Output of a DFT surrogate for materials that may not exist (not calculations)

Task: estimate the ML-r²SCAN+rVV10 with HSE06 band edges result for C2/m NbSb2(20-1) on R-3m SrZrN2(10-14) (remark: this method failed a lab check).
Answer: n-SBH 0.3 eV

Q: What does ML-DFT (r2SCAN) give for Sc2MoSe2O4 [R3]?
A: The mh is 1.0 m₀.

Task: estimate the ML-HSE06 on a learned potential's paths result for Sr diffusion via vacancies in Sr₆CdSn(BO₃)₆ [#148] (ion charge: 1, path: the easiest).
Answer: activation barrier for hopping 1.5 eV

Q: What does ML-r²SCAN+rVV10 give for amorphous TeO₂-La₂O₃-SiO₂ (molar ratio 56.8:23.5:19.8) (remark: a learned potential made the glass)?
A: The energy of formation from the elements is -2.4 eV per atom.

Task: estimate the ML-HSE06 on a learned potential's paths result for Sr diffusion via vacancies in SrGa₄O₇ [#15] (ion charge: 2, path: the easiest).
Answer: activation barrier for hopping 3.5 eV

Task: estimate the ML-DFT (r2SCAN) result for the Al₂O₃–largely disordered Lu interface (remark: a learned potential made the glass).
Answer: unrelaxed interfacial separation energy per unit area 4.9 J/m^2

Q: What does ML-r²SCAN and r²SCAN+rVV10 give for AsC3 [Cm]?
A: The static dielectric constant is 8.

Task: estimate the ML-r²SCAN with HSE06 band edges result for Ti3Ir on 4H-SiC(0001) (remark: this method failed a lab check).
Answer: n-SBH 0.9 eV

Task: estimate the ML-DD-RSH-CAM with spin-orbit coupling result for Sr₅Sn₃Pb₂O₁₀ [#148].
Answer: predicted VBM–CBM gap 2.8 eV

Q: What does ML-DFT (r2SCAN) give for TaIr₃Pd₂ [#164]?
A: The plasma energy ħω_p is 4.7 eV.

Task: estimate the ML-hybrid DFT (HSE06) result for Mg₃CoAl₈O₁₆ [#115].
Answer: predicted VBM–CBM gap 5.4 eV

Q: What does ML-DFT (r2SCAN) give for the neutral point defect V(Ir) in ZrIrMn [#190] (Ir-rich limit)?
A: The E_form is 3.0 eV.